Estimates for ideal, clean interfaces

compound; method; remark; result
Pnma CaZrO3(010) on I-42d CuGaS2(101); ML-estimated r2SCAN+rVV10; -; work of interfacial separation 0.87 J m⁻²
orthorhombic SrCO3(100) covered by cubic Si(111); ML-estimated r2SCAN+rVV10; -; work of interfacial separation 1.12 J m⁻²
Pnma Cr3C(001) on I4/mcm Co2B(101); ML-estimated r2SCAN+rVV10; -; work of interfacial separation 5.8 J m⁻²
cubic CuCl(100) covered by rhombohedral SmSI(0001); ML-estimated r2SCAN+rVV10; -; work of interfacial separation 0.25 J m⁻²
TiO2(101) [I41/amd] covered by orthorhombic Ag2SeO4(001); ML-estimated r2SCAN+rVV10; -; work of interfacial separation 0.87 J m⁻²
P63/mmc BaNiO3(10-10) on P-3m1 Ba3MgNb2O9(0001); ML-estimated r2SCAN+rVV10; -; work of interfacial separation 1.61 J m⁻²
cubic BaNbO3(110) covered by hexagonal FeSn(10-10); ML-estimated r2SCAN+rVV10; -; work of interfacial separation 0.97 J m⁻²
Cmcm Zr3AlN(010) on Fd-3m LaRh2(110); ML-estimated r2SCAN+rVV10; -; work of interfacial separation 4.07 J m⁻²
trigonal BeF2(10-11) covered by hexagonal Sr(10-10); ML-estimated r2SCAN+rVV10; this method failed a lab check: work of separation; work of interfacial separation 0.87 J m⁻²
cubic InP(111)B covered by body-centered cubic Nb(110); ML-estimated r2SCAN+rVV10; this method failed a lab check: work of separation; work of interfacial separation 3.44 J m⁻²
tetragonal Ir3Si(001) covered by hexagonal Ru(0001); ML-estimated r2SCAN+rVV10; -; work of interfacial separation 5.54 J m⁻²
orthorhombic Ru5Si3(010) covered by A15 Nb3Te(100); ML-estimated r2SCAN+rVV10; -; work of interfacial separation 4.56 J m⁻²
monoclinic MoTe2(001) covered by hexagonal Hf5Al3N(10-11); ML-estimated r2SCAN+rVV10; -; work of interfacial separation 1.43 J m⁻²
orthorhombic Ge2ON2(110) covered by cubic ZrN(100); ML-estimated r2SCAN+rVV10; this method failed a lab check: work of separation; work of interfacial separation 2.11 J m⁻²
tetragonal TmOI(001) covered by tetragonal K2MgH4(001); ML-estimated r2SCAN+rVV10; -; work of interfacial separation 0.19 J m⁻²
rhombohedral RbErO2(0001) covered by orthorhombic ScAlN2(100) [wurtzite (11-20)]; ML-estimated r2SCAN+rVV10; -; work of interfacial separation 0.44 J m⁻²
tetragonal Ba2Nb5O9(001) covered by tetragonal TiGa3(001); ML-estimated r2SCAN+rVV10; -; work of interfacial separation 1.64 J m⁻²
Pnma NiSi(001) on I41/amd Sn(100); ML-estimated r2SCAN+rVV10; -; work of interfacial separation 1.84 J m⁻²
Au(111)–Ni2Si(101) interface; ML-estimated r2SCAN+rVV10; this method has passed no lab check, and failed one on pairs that react; work of separation (WoS) 2.74 J m⁻²
monoclinic Lu2SiO5(10-1) covered by hexagonal Pt2Si3(0001); ML-estimated r2SCAN+rVV10; this method failed a lab check: work of separation; work of interfacial separation 1.02 J m⁻²
cubic PbTe(100) covered by A15 Nb3Te(100); ML-estimated r2SCAN+rVV10; this method failed a lab check: work of separation; work of interfacial separation 1.77 J m⁻²
orthorhombic Cu3Sn(001) covered by tetragonal TiAlN2(110) [rock salt (100)]; ML-estimated r2SCAN+rVV10; -; work of interfacial separation 1.13 J m⁻²
tetragonal InGaAs2(100) [zincblende (110)] covered by pyrite-type PtAs2(100); ML-estimated r2SCAN+rVV10; -; work of interfacial separation 1.27 J m⁻²
tetragonal Cr5B3(112) covered by rhombohedral Bi4Se3(0001); ML-estimated r2SCAN+rVV10; -; work of interfacial separation 2.94 J m⁻²
cubic RhSi(110) covered by trigonal TiTe2(0001); ML-estimated r2SCAN+rVV10; -; work of interfacial separation 0.67 J m⁻²
Cu3Au-type VIr3(110) covered by orthorhombic Nb2B3(010); ML-estimated r2SCAN+rVV10; -; work of interfacial separation 4.98 J m⁻²
cubic Cs2GeF6(111) covered by cubic SrF2(111); ML-estimated r2SCAN+rVV10; -; work of interfacial separation 0.21 J m⁻²
monoclinic MgGeO3(11-1) covered by rock-salt NiO(100); ML-estimated r2SCAN+rVV10; -; work of interfacial separation 1.14 J m⁻²
hexagonal Co(10-11) covered by B2 ThTe(100); ML-estimated r2SCAN+rVV10; -; work of interfacial separation 4.17 J m⁻²
delafossite PtCoO2(01-12) covered by hexagonal NbN(10-11); ML-estimated r2SCAN+rVV10; -; work of interfacial separation 3.65 J m⁻²
Ga(010) on Sr-ended SrMoO3(001) (cubic perovskite structure); ML-estimated r2SCAN+rVV10; this method has passed no lab check, and failed one on pairs that react; work of separation (WoS) 1.1 J m⁻²
hexagonal Sr(0001) covered by CaCu5-type YCo5(10-10); ML-estimated r2SCAN+rVV10; -; work of interfacial separation 2.59 J m⁻²